ML-HSE06+SOC predicts that the interface of GaN with CdZnO (18.75% Cd), pseudomorphic on In$_{0.125}$Al$_{0.875}$N(0001) (remark: this method failed a lab check) has a conduction band offset ΔE$_c$ (positive if lower in GaN) of -0.84 eV. ML-HSE06+SOC predicts that the interface of AlAsSb (37.5% Sb) with GaSb, pseudomorphic on InAs(001) (remark: this method failed a lab check) has a conduction band offset ΔE$_c$ (positive if lower in AlAs$_{0.625}$Sb$_{0.375}$) of 0.01 eV.